amorphous Fe61B16Hf14Zr9 by ML-r²SCAN (remark: a learned potential made the glass; the modulus is about 15% above a fully relaxed glass's) -> Young's modulus 135 GPa
monoclinic KMoCl6 (Cm) by ML-r2SCAN+rVV10 -> electron effective mass 3 electron masses
MgCd4Se5 (I-4m2), (1110) surface by ML-r2SCAN+rVV10 -> surface energy 0.5 J/m²
C16H12N2O8Zn (Fdd2) by ML-r2SCAN+rVV10 -> hole mass 12 m_e
cubic LiPa3O8 (Pm-3m) by ML-HSE -> static dielectric constant 35
AgS2O7 (P-1) by ML-r²SCAN -> electron effective mass 7 electron masses
rhombohedral Sr3Ir2O9(01-12) slab (R-3c) by ML-r²SCAN -> ionization energy 5.9 eV
ZnAl2S4 bilayer (space group No. 160) by ML-r2SCAN+rVV10 (remark: this method failed a lab check) -> work of separation 0.45 J/m²
amorphous Sc0.6Sr0.4O1.3 on GaN by ML-r2SCAN with hybrid band edges (remark: a learned potential made the glass; this method failed a lab check) -> electron barrier 1.8 eV
Nb3Ge on BP(001) by ML-r²SCAN -> interface energy 1.1 J/m²
monoclinic C5H4IrNiS (C2/c) by ML-r2SCAN+rVV10 -> electron effective mass 3 electron masses
As solute in Cu at 800 K by ML-r²SCAN -> free energy of segregation to grain boundaries -0.6 eV
hcp Mo, single strontium impurity atom by ML-r²SCAN -> heat of solution from its element 5.1 eV
P-62m CaAgAs(0001)/F-43m zinc sulfide (110) junction by ML-r2SCAN+rVV10 with HSE06 band edges -> valence offset (film less substrate) 2.8 eV
tetragonal CuMg2GaS4 (I-42m), Mg vacancy (V(Mg)), at the chemical potential limit most favorable to the defect by ML-r2SCAN with HSE06 band edges (remark: further charges may be stable) -> formation energy with Fermi level in mid gap 0.9 eV
Na4B3F13 (P1), (001) surface by ML-r²SCAN -> surface energy 0.2 J/m²